barium fluoride (111) (fluorite type)–zinc(0001) interface by ML-r²SCAN+rVV10 with HSE06 band edges → Schottky barrier Φ_n 3.26 eV
SrCa2Bi6O12 in P-6 by ML-DFT-r2SCAN → bulk elastic modulus 54 GPa
Ba2Si2Te in I-42d by ML-DFT-r2SCAN → bulk elastic modulus 31.5 GPa
Ca6Au5Sb(001) in Immm by ML-RPBE → DFT-RPBE adsorption energy E_ads of H -0.15 eV
Sn in Fd-3m, Al at infinite dilution by ML-DFT-r2SCAN → heat of solution with respect to the pure elemental solute 0.39 eV
Sr(HSO4)2 in P21/c, (11-1) surface by ML-r²SCAN+U+rVV10 → surface energy σ 0.38 J m-2
ruthenium dioxide (110)–monolayer molybdenum diselenide interface by ML-r²SCAN+rVV10 with HSE06 band edges (remark: this method failed a lab check) → Schottky barrier Φ_n 1.40 eV
Pd5Ge3 in Pm by ML-r²SCAN+rVV10 → estimated VBM–CBM gap 0.00 eV